README: all listed values are machine-learned estimates of what the stated method would give and should not be cited as calculations or measurements. Some random noise has been added.

Modelling Ru occupying one Mo site with W on the Mo sublattice as its nearest neighbour in ML MoS2 with ML-estimated HSE06, one finds that the pairing energy (isolated neutral defects minus neutral pair, positive if bound) is 0.8 eV.
Based on ML-estimated r²SCAN, the interfacial work of separation (both surfaces relaxed, impurity retained by the one that binds it more strongly) for NiGe(011) (MnP type) covered first with 8.4 atoms/nm² of S and then with Bi(0001) (remark: not checked against measurements) is estimated at 0.1 J m⁻².
This section concerns Ru on In's site next to interstitial S in zinc-blende InP (F-43m), whose complex binding energy (positive = bound) for neutral defects in ML-estimated HSE06 is 1.0 eV.
The ML-estimated r²SCAN number for the interfacial segregation energy of one vanadium atom in an interstitial position in the interfacial region of BeAu/Si(111) (remark: an idealized interface) is -2.2 eV.
